Estimates, from a fitted model

Specification: ML-estimated Debye temperature of Sm₃Hg₂, 181 K
Specification: ML-estimated electronic permittivity of ZnLa₂O₄, 3.7